formula & symmetry & functional & daylight transmittance of a 10 nm film [%] \\
\hline
Ba3In & P4/mmm & ML-DFT (r2SCAN) & 48.2 \\
Pd4Pt3Zn2 intermetallic & C2/m, #12 & ML-DFT (r2SCAN) & 21.0 \\
CrMnZn2 intermetallic & Pm, #6 & ML-DFT (r2SCAN) & 22.9 \\
Nb2CoPt intermetallic & P4/mmm, #123 & ML-DFT (r2SCAN) & 16.1 \\
Au2Rh8Tl5Sc2Gd3 & Fmmm, #69 & ML-DFT (r2SCAN) & 24.3 \\
Ti5ZnBi3 & P63/mcm & ML-DFT (r2SCAN) & 29.6 \\
hafnium titanium nitride Hf3TiN5 & P422, #89 & ML-DFT (r2SCAN) & 70.2 \\
WMo6Nb3Ti4Ta2 & P-1, #2 & ML-DFT (r2SCAN) & 18.6 \\
Nb15Sc intermetallic & P21/c, #14 & ML-DFT (r2SCAN) & 23.3 \\
Pd10Cu7In6Al11Y9 & P-1, #2 & ML-DFT (r2SCAN) & 29.1 \\
HoSb15TePb18S3 & P4/mmm, #123 & ML-r2SCAN+rVV10 & 12.2 \\
holmium palladium phosphide HoPd2P2 & I4/mmm, #139 & ML-DFT (r2SCAN) & 33.1 \\
Sc5Mg2Rh2Ga intermetallic & P4/mbm, #127 & ML-DFT (r2SCAN) & 30.0 \\
Ag3Zn6Ga2 intermetallic & C2/m, #12 & ML-DFT (r2SCAN) & 14.1 \\
CoNi9Fe2 intermetallic & P4/mmm, #123 & ML-DFT (r2SCAN) & 16.0 \\
Hf2Pd4Ga intermetallic & P4/mbm, #127 & ML-DFT (r2SCAN) & 28.7 \\